Estimated by a model fitted to DFT

When orthorhombic AuSn4 (001)/tetragonal TiAl (001) is calculated with ML-estimated r2SCAN+rVV10, the work of separation per unit area is 3.27 J/m^2. When P63/m Nb3S4(10-10) on P4/mbm Ta3B2(100) is calculated with ML-estimated r2SCAN+rVV10, the work of separation per unit area is 3.5 J/m^2. We ran ML-estimated r2SCAN+rVV10 on hexagonal NbB2 (11-20)/fcc Cu (110) and found that its work of separation per unit area is 3.44 J/m^2. When CsCl-type TbMg (111)/rhombohedral Y2C (0001) is calculated with ML-estimated r2SCAN+rVV10, the work of separation per unit area is 1.73 J/m^2.